Surrogate-model predictions

{"formula": "zincblende cadmium telluride", "sg": "F4̄3m", "case": "In–O defect pair (In(Cd)–O(Te))", "xc": "ML-DFT-HSE06", "pairing energy (p-type limit, E_F = E_v, energy released on pairing) [eV]": 0.08}
{"formula": "Si₂N₂O (disilicon dinitride oxide)", "sg": "Cmc2₁", "case": "S–Y defect pair (S(O)–Y(Si))", "xc": "ML-estimated DFT-HSE06", "pairing energy ((S(O)-Y(Si))′ formed from S(O)× + Y(Si)′, energy released on pairing) [eV]": 0.38}
{"formula": "zinc-blende GaSb", "sg": "F-43m", "case": "Be on Ga's site next to S on Sb's site", "xc": "ML-DFT-HSE06", "pairing energy ((Be(Ga)-S(Sb))× formed from Be(Ga)′ + S(Sb)•, energy released on pairing) [eV]": 0.33}
{"formula": "wurtzite gallium nitride", "case": "Cd–Na defect pair (Cd(Ga)–Na(Ga))", "xc": "ML-estimated DFT-HSE06", "pairing energy ((Cd(Ga)-Na(Ga))× formed from Cd(Ga)× + Na(Ga)×, energy released on pairing) [eV]": 0.61}
{"formula": "anatase titanium dioxide", "case": "Be–Sc defect pair (Be(Ti)–Sc(Ti))", "xc": "surrogate DFT-HSE06", "pairing energy ((Be(Ti)-Sc(Ti))× formed from Be(Ti)× + Sc(Ti)×, energy released on pairing) [eV]": 0.85}
{"formula": "rhombohedral perovskite lanthanum aluminate", "case": "Mg–Ti defect pair (Mg(Al)–Ti(Al))", "xc": "estimated DFT-HSE06", "pairing energy (neutral pair from neutral constituents, energy released on pairing) [eV]": 3.99}
{"formula": "2H-tungsten diselenide", "case": "Li–Li defect pair (Liᵢ–Liᵢ)", "xc": "estimated DFT-HSE06", "pairing energy (n-type limit, E_F = E_c, energy released on pairing) [eV]": -0.34}
{"formula": "zinc-blende ZnSe", "sg": "F-43m", "case": "interstitial H next to interstitial Ni", "xc": "ML-predicted DFT-HSE06", "pairing energy (p-type limit, E_F = E_v, energy released on pairing) [eV]": -0.73}
{"formula": "zircon (ZrSiO₄)", "case": "Al–Ni defect pair (Al(Si)–Niᵢ)", "xc": "estimated DFT-HSE06", "pairing energy (p-type limit, E_F = E_v, energy released on pairing) [eV]": 0.82}
{"formula": "wurtzite zinc oxide", "case": "Ge–Zn defect pair (Ge(Zn)–Znᵢ)", "xc": "ML-estimated DFT-HSE06", "pairing energy ((Ge(Zn)-Znᵢ)• formed from Ge(Zn)× + Znᵢ•• + e⁻, energy released on pairing) [eV]": 1.02}
{"formula": "InGaZnO₄ (IGZO)", "sg": "P2/m", "case": "Re–N defect pair (Re(Ga)–Nᵢ), an ordered alloy", "xc": "surrogate DFT-HSE06", "pairing energy (neutral pair from neutral constituents, energy released on pairing) [eV]": 1.78}
{"formula": "zincblende Si₀.₅Ge₀.₅", "case": "N–Pt defect pair (N(Si)–Pt(Si)), an ordered alloy", "xc": "ML-DFT-HSE06", "pairing energy ((N(Si)-Pt(Si))′ formed from N(Si)× + Pt(Si)′, energy released on pairing) [eV]": 0.58}